Surrogate-model predictions

Task: estimate the ML-predicted HSE06 result for Co hopping between interstitial positions in corundum aluminum oxide (No. 167) (net charge 0).
Answer: migration barrier 1.72 eV

Q: What does ML-estimated HSE06 give for the (Mn$_{Al}$–Sr$_{Al}$) defect complex in wurtzite aluminum nitride (No. 186) (remark: shallow levels aren't counted)?
A: The donor ionization energy (+1/0) is 4.38 eV.

Q: What does surrogate HSE06 give for the (Na$_{Hf}$–O$_{i}$) defect complex in monoclinic hafnia (No. 14)?
A: The pair binding energy for Na$_{Hf}$ (q = -1) + O$_{i}$ (q = 0) -> (Na$_{Hf}$–O$_{i}$) (q = -1) (positive if bound) is 1.53 eV.

Q: What does ML-estimated HSE06 give for the (B$_{Ge}$–O$_{Ge}$) defect complex in diamond-cubic germanium (No. 227) (remark: shallow levels aren't counted)?
A: The acceptor ionization energy (0/−1) is 0.59 eV.

Task: estimate the estimated HSE06 result for the (Cl$_{O}$–Be$_{i}$) defect complex in rhombohedral perovskite LAO (remark: shallow levels aren't counted).
Answer: (+3/+1) charge transition level above the VBM 4.48 eV

Q: What does ML-estimated HSE06 give for the (Ta$_{Ga}$–V$_{N}$) defect complex in wurtzite gallium(III) nitride (No. 186)?
A: The pair binding energy for Ta$_{Ga}$ (q = 0) + V$_{N}$ (q = -1) -> (Ta$_{Ga}$–V$_{N}$) (q = -1) (positive if bound) is 2.19 eV.

Task: estimate the surrogate HSE06 result for the (Al$_{Ge}$–Se$_{O}$) defect complex in α-quartz germania.
Answer: pair binding energy for Al$_{Ge}$ (q = +1) + Se$_{O}$ (q = +2) + h⁺ -> (Al$_{Ge}$–Se$_{O}$) (q = +4) (positive if bound) 2.95 eV

Task: estimate the surrogate HSE06 result for the (In$_{Hf}$–V$_{Hf}$) defect complex in HZO (No. 7) (alloy in an ordered configuration).
Answer: pair binding energy for neutral pair from neutral constituents (positive if bound) 0.82 eV

Q: What does ML-r2SCAN give for P hopping between interstitial positions in zinc-blende cadmium telluride (No. 216) (net charge 0)?
A: The migration barrier is 0.57 eV.

Task: estimate the surrogate HSE06 result for the (Cl$_{S}$–In$_{Mo}$) defect complex in 2H-molybdenum disulphide (No. 194).
Answer: pair binding energy for Cl$_{S}$ (q = +1) + In$_{Mo}$ (q = -1) -> (Cl$_{S}$–In$_{Mo}$) (q = 0) (positive if bound) 0.89 eV

Task: estimate the estimated HSE06 result for Be on Ga's site next to Mn on Ga's site in InGaZnO4 (P2/m) (an ordered alloy).
Answer: pair binding energy for neutral pair from neutral constituents (positive if bound) 0.9 eV

Task: estimate the ML-predicted HSE06 result for the (C$_{Zr}$–Si$_{Zr}$) defect complex in monoclinic zirconium dioxide (remark: shallow levels aren't counted).
Answer: (0/−2) charge transition level above the VBM 4.17 eV

Task: estimate the estimated HSE06 result for interstitial Cu next to interstitial F in 4H-SiC (P63mc) (remark: shallow levels aren't counted).
Answer: (+2/0) charge transition level above the VBM 0.52 eV

Task: estimate the estimated HSE06 result for the Ga vacancy next to vanadium in an interstitial position in CuAu-I ordered InGaAs$_{2}$ (alloy in an ordered configuration).
Answer: pair binding energy for neutral pair from neutral constituents (positive if bound) 3.79 eV

Q: What does estimated r2SCAN give for vanadium migration by the interstitial mechanism in SiGe (F-43m) (ordered zinc-blende, charge -1)?
A: The migration barrier is 1.34 eV.

Task: estimate the ML-predicted HSE06 result for the (Zr$_{Ti}$–C$_{i}$) defect complex in rutile titania.
Answer: pair binding energy for Zr$_{Ti}$ (q = 0) + C$_{i}$ (q = 0) -> (Zr$_{Ti}$–C$_{i}$) (q = 0) (positive if bound) 0.08 eV

Q: What does ML-HSE06 give for the (Na$_{Si}$–Zn$_{Si}$) defect complex in alpha-quartz silicon dioxide (remark: shallow levels aren't counted)?
A: The (+1/0) charge transition level above the VBM is 1.33 eV.

Task: estimate the ML-HSE06 result for the (Ge$_{Sn}$–Zn$_{Sn}$) defect complex in rutile stannic oxide.
Answer: pair binding energy for Fermi energy at the conduction band edge (positive if bound) 0.14 eV

Q: What does surrogate HSE06 give for the (As$_{Ga}$–Li$_{i}$) defect complex in zinc-blende gallium(III) arsenide?
A: The pair binding energy for neutral pair from neutral constituents (positive if bound) is 0.32 eV.

Q: What does ML-estimated HSE06 give for S on Si's site next to interstitial Li in diamond cubic Si (Fd-3m)?
A: The pair binding energy for S$_{Si}$ (q = 0) + Li$_{i}$ (q = +1) -> (S$_{Si}$–Li$_{i}$) (q = +1) (positive if bound) is 0.69 eV.

Q: What does ML-predicted HSE06 give for Al on Zn's site next to Y on Zn's site in zinc-blende ZnSe (F-43m)?
A: The pair binding energy for neutral pair from neutral constituents (positive if bound) is -0.27 eV.

Task: estimate the ML-r2SCAN result for vacancy-mediated Fe diffusion on the Zn sublattice in zinc-blende ZnTe (No. 216) (singly negative).
Answer: migration barrier 1.29 eV

Q: What does ML-HSE06 give for the (I$_{O}$–Sr$_{La}$) defect complex in A-type lanthana?
A: The pair binding energy for I$_{O}$ (q = +3) + Sr$_{La}$ (q = -1) -> (I$_{O}$–Sr$_{La}$) (q = +2) (positive if bound) is 0.94 eV.

Task: estimate the surrogate r2SCAN result for P migration by the interstitial mechanism in MgO (Fm-3m) (rock-salt, charge +1).
Answer: migration barrier 1.35 eV

Q: What does estimated HSE06 give for the (Mo$_{W}$–Re$_{W}$) defect complex in 2H-tungsten diselenide?
A: The pair binding energy for Mo$_{W}$ (q = 0) + Re$_{W}$ (q = -1) -> (Mo$_{W}$–Re$_{W}$) (q = -1) (positive if bound) is -0.16 eV.

Task: estimate the ML-HSE06 result for the (Be$_{Ga}$–Y$_{Ga}$) defect complex in monoclinic gallium(III) oxide.
Answer: pair binding energy for Be$_{Ga}$ (q = -1) + Y$_{Ga}$ (q = 0) -> (Be$_{Ga}$–Y$_{Ga}$) (q = -1) (positive if bound) 0.26 eV

Task: estimate the surrogate HSE06 result for the (Sb$_{Ca}$–V$_{Ca}$) defect complex in α-calcium fluoride.
Answer: pair binding energy for Sb$_{Ca}$ (q = +1) + V$_{Ca}$ (q = -1) -> (Sb$_{Ca}$–V$_{Ca}$) (q = 0) (positive if bound) 0.62 eV

Q: What does ML-predicted r2SCAN give for Si hopping between interstitial positions in cuprite copper(I) oxide (No. 224) (doubly positive)?
A: The migration barrier is 0.78 eV.

Task: estimate the ML-predicted HSE06 result for the (In$_{Si}$–Zr$_{Si}$) defect complex in beta-silicon nitride.
Answer: pair binding energy for In$_{Si}$ (q = -1) + Zr$_{Si}$ (q = 0) -> (In$_{Si}$–Zr$_{Si}$) (q = -1) (positive if bound) -0.08 eV

Task: estimate the surrogate r2SCAN result for I migration by the vacancy mechanism in Si2N2O (Cmc21) (orthorhombic, on N's site, paired with a vacancy of N, charge -1).
Answer: migration barrier 4.55 eV

Task: estimate the ML-r2SCAN result for As migration by the interstitial mechanism in YOF (R-3m) (rhombohedral, charge -1).
Answer: migration barrier 1.16 eV

Task: estimate the ML-HSE06 result for Sc on Zn's site next to interstitial S in zinc-blende ZnS (F-43m) (remark: shallow levels aren't counted).
Answer: acceptor ionization energy (0/−1) 2.74 eV